Estimated by a model fitted to DFT

| Formula | Functional | Interface separation energy [J/m²] |
|---|---|---|
| tetragonal CuGaSe2(110) on top of orthorhombic LaGaO3(100) | estimated r2SCAN+rVV10 | 1.22 |